These calculated values have been blurred a little, so none is exact

monoclinic HfO2 (P21/c), S on O's site next to interstitial F by approximate HSE (remark: S_O–F_i can rearrange into a lower defect) → double donor level (2+/1+) above Ev 2.08 eV
InGaZnO4 (P2/m), Zn on Ga's site next to interstitial H, an ordered alloy by approximate HSE → binding energy Eb (Fermi level at the conduction band minimum, energy cost of separating the pair) 0.56 eV
α-germanium, complex of a substitutional C atom and a Li interstitial defect by approximate HSE (remark: the host may rearrange around C_Ge–Li_i(-1); at or just beyond a band edge in HSE06) → transition level (1+/1-) above Ev 0.49 eV
bixbyite indium sesquioxide, complex of Mg on the In site and Mo on the In site by approximate HSE → binding energy Eb (Fermi level in the middle of the gap, energy cost of separating the pair) 0.92 eV
zircon (ZrSiO4), complex of P on the Si site and a Si-site vacancy by approximate HSE (remark: P_Si–v_Si(+1) can rearrange into a lower defect; the host may rearrange around P_Si–v_Si(+1); P_Si–v_Si can rearrange into a lower defect) → donor level (1+/0) above Ev 1.45 eV
zinc-blende gallium(III) antimonide (F-43m, No. 216), complex of a Ga-on-Sb antisite and a Ga-on-Sb antisite by approximate HSE (remark: Ga_Sb(0) may not be converged) → binding energy Eb (neutral pair from neutral constituents, energy cost of separating the pair) -0.15 eV
La2O3 (P-3m1), Co migration by the interstitial mechanism, hexagonal, charge +1, unpaired electrons: 2 by approximate r²SCAN → migration barrier in the (0 0 1) plane 0.78 eV
α-stannous oxide, complex of N on the O site and Na on the Sn site by approximate HSE → binding energy Eb (N_O¹⁻ + Na_Sn¹⁻ ⇌ (N_O-Na_Sn)²⁻, energy cost of separating the pair) -0.89 eV
wurtzite ZnO (P63mc), F on O's site next to a vacancy of O by approximate HSE → binding energy Eb (F_O¹⁺ + V_O²⁺ ⇌ (F_O-V_O)³⁺, energy cost of separating the pair) -0.89 eV
c-elemental silicon, complex of a substitutional Ge atom and a Li interstitial defect by approximate HSE → binding energy Eb (Fermi level at the valence band maximum, energy cost of separating the pair) -0.2 eV
alpha-aluminium oxide (R-3c, No. 167), complex of Hf on the Al site and an Al-site vacancy by approximate HSE → double donor level (2+/1+) above Ev -0.02 eV
4H-carborundum (P6_3mc, No. 186), complex of Be on the Si site and an O interstitial defect by approximate HSE (remark: Be_Si–O_i can rearrange into a lower defect) → binding energy Eb (neutral pair from neutral constituents, energy cost of separating the pair) 2.46 eV
wurtzite aluminium nitride (P6_3mc, No. 186), complex of C on the N site and Ti on the Al site by approximate HSE → donor level (1+/0) above Ev 0.78 eV
monoclinic ZrO2 (P21/c), Mg on Zr's site next to Sr on Zr's site by approximate HSE (remark: the host may rearrange around Mg_Zr–Sr_Zr(0); the host may rearrange around Mg_Zr–Sr_Zr(-2)) → transition level (0/2-) below Ec 4.05 eV
BN (F-43m), O on N's site next to S on N's site by approximate HSE → binding energy Eb (neutral pair from neutral constituents, energy cost of separating the pair) 2.13 eV
zinc-blende InP (F-43m), Cd on In's site next to a vacancy of In by approximate HSE (remark: Cd_In–v_In(0) can rearrange into a lower defect; the host may rearrange around Cd_In–v_In(0); Cd_In–v_In can rearrange into a lower defect) → transition level (0/3-) below Ec -0.02 eV
hafnium zirconate (HfZrO4) (Pc, No. 7), complex of Mg on the Hf site and N on the O site, alloy in an ordered configuration by approximate HSE (remark: the host may rearrange around Mg_Hf–N_O(0)) → acceptor ionization energy (0/1-) 2.32 eV
cubic Sc2O3 (Ia-3), F on O's site next to Zr on Sc's site by approximate HSE → double acceptor level (1-/2-) above Ev 5.46 eV
MgO (Fm-3m), Na on Mg's site next to interstitial H by approximate HSE → binding energy Eb (Na_Mg¹⁻ + H_i¹⁺ ⇌ (Na_Mg-H_i)⁰, energy cost of separating the pair) 0.98 eV
C (Fd-3m), vacancy of C next to interstitial H by approximate HSE → binding energy Eb (V_C⁰ + H_i⁰ ⇌ (V_C-H_i)⁰, energy cost of separating the pair) 6.21 eV
alpha-gallium(III) nitride, complex of Cd on the Ga site and Si on the Ga site by approximate HSE → binding energy Eb (Cd_Ga⁰ + Si_Ga¹⁺ ⇌ (Cd_Ga-Si_Ga)¹⁺, energy cost of separating the pair) 0.22 eV
β-gallia, interstitial Ti (Ti_i) diffusion, charge state +2 by approximate r²SCAN (remark: In r2SCAN a form with the displaced host atom further from the guest, or the host further rearranged, lies up to 0.2 eV below the lowest compact form; In r2SCAN, at the highest saddle, a mostly filled level lies 0.21 eV above the host's conduction edge, so with that method's gap the defect may not hold this charge there; The program warned of excitonic_instability at the lowest form or on the highest hop, so an electronic state may not be the lowest; At the highest saddle the closed shell isn't the lowest electronic state) → Em along [0 0 1] 0.9 eV
rutile stannic oxide, interstitial W (W_i) diffusion, charge state +6 by approximate r²SCAN (remark: r2SCAN's barrier changed by -0.32 eV from the smaller supercell to the larger, so it may not be converged in the cell's size; In r2SCAN another form that isn't compact lies up to 0.2 eV below the one that the barrier counts from; The lowest form's or the saddle's largest moves, in the smaller cell and then in HSE06, add up to over 0.8 Å, so HSE06's value is less sure) → migration barrier in the (0 0 1) plane 1.55 eV
garnet Y3Al5O12, interstitial Ge (Ge_i) diffusion, charge state +2 by approximate r²SCAN → Em along [1 1 -1] 1.04 eV
zinc-blende ZnSe, complex of N on the Se site and a Se-site vacancy by approximate HSE → binding energy Eb (neutral pair from neutral constituents, energy cost of separating the pair) 1.33 eV
alpha-quartz SiO2 (P3221), C on O's site next to interstitial Cu by approximate HSE → acceptor ionization energy (0/1-) 5.33 eV
zinc-blende boron monoarsenide, V_B-mediated Al_B diffusion, charge state -3 by approximate HSE (remark: The r2SCAN search in 216 sites also met a path whose top is at only about 3.4 eV) → Em (3D) 4.35 eV
rhombohedral perovskite lanthanum aluminum oxide, complex of Si on the Al site and a La-site vacancy by approximate HSE (remark: the host may rearrange around Si_Al–v_La(+1)) → binding energy Eb (Si_Al¹⁺ + V_La⁰ ⇌ (Si_Al-V_La)¹⁺, energy cost of separating the pair) 0.17 eV
2H-tungsten(IV) selenide, complex of Cl on the Se site and a Se-site vacancy by approximate HSE → acceptor level (0/1-) below Ec 0.54 eV
ZB gallium(III) arsenide, complex of N on the As site and a Li interstitial defect by approximate HSE (remark: the host may rearrange around N_As–Li_i(-1)) → binding energy Eb (N_As⁰ + Li_i¹⁺ + 2 e⁻ ⇌ (N_As-Li_i)¹⁻, energy cost of separating the pair) 0.3 eV